Surrogate-model predictions

formula, case, theory, remark, +1/0 level relative to the VBM [eV]
monoclinic HfO2, Na on Hf's site next to interstitial Na, ML-predicted HSE06, shallow levels aren't counted, 0.58